Machine-learning estimates, not calculations

[ML-predicted DFT (r2SCAN)] fcc Ir, diffusion of Ir-site Cl via Ir vacancies: migration barrier = 1.86 eV
[ML-predicted DFT (r2SCAN)] rock-salt tantalum monocarbide, diffusion of the Sc_C-V_C complex: migration barrier = 3.96 eV
[ML-estimated DFT (r2SCAN)] C54 titanium disilicide, diffusion of the Sc_Ti-V_Ti complex: migration barrier = 3.88 eV
[estimated DFT (r2SCAN)] SnO2 (P42/mnm), C migration by the vacancy mechanism, rutile, on O's site, paired with a vacancy of O, charge -2: migration barrier = 3.05 eV
[ML-predicted DFT (r2SCAN)] Sc2O3 (Ia-3), Pt migration by the interstitial mechanism, bixbyite, charge 0: migration barrier = 1.5 eV
[ML-estimated DFT (r2SCAN)] BN (F-43m), Cu migration by the interstitial mechanism, zinc-blende, charge 0: migration barrier = 0.6 eV
[ML-estimated DFT (r2SCAN)] SiO2 (P3221), Cu migration by the interstitial mechanism, α-quartz, charge 0: migration barrier = 0.14 eV
[ML-estimated DFT (r2SCAN)] orthorhombic yttrium trifluoride, diffusion of interstitial Au, charge state +1: migration barrier = 1.28 eV
[ML-DFT (r2SCAN)] zinc-blende ZnSe, diffusion of interstitial Pt, charge state 0: migration barrier = 0.67 eV
[estimated DFT (r2SCAN)] monoclinic hafnium dioxide, diffusion of interstitial Te, charge state 0: migration barrier = 2 eV
[surrogate hybrid DFT (HSE06)] Y3Al5O12 (Ia-3d), Ru migration by the interstitial mechanism, garnet, charge +2: migration barrier = 1.47 eV
[surrogate hybrid DFT (HSE06)] hexagonal lanthanum(III) oxide, diffusion of the Cu_La-V_La complex, charge state -5: migration barrier = 1.29 eV
[ML-DFT (r2SCAN)] cuprite dicopper oxide, diffusion of interstitial Al, charge state +1: migration barrier = 0.9 eV
[ML-DFT (r2SCAN)] Ge (Fd-3m), Sb migration by the interstitial mechanism, diamond-cubic, charge +1: migration barrier = 1.05 eV
[ML-DFT (r2SCAN)] β-gallia, diffusion of interstitial H, charge state -1: migration barrier = 0.99 eV
[estimated DFT (r2SCAN)] tetragonal strontium titanium oxide, diffusion of the N_O-V_O complex, charge state +3: migration barrier = 1.07 eV